| Compound | Symmetry | Functional | Estimated VBM–CBM gap [eV] |
|---|---|---|---|
| NiRh6Ir2 | P-1 | ML-HSE | 0.0 |
| dialuminium titanium pentaoxide | C2/m, #12 | ML-DD-r2SCANH with spin-orbit coupling | 5.7 |
| RbGe5Te8 | C2/m, #12 | ML-HSE | 0.0 |
| SnTi3O8 | Pmma, #51 | ML-GW (G₀W₀@r2SCAN) | 3.6 |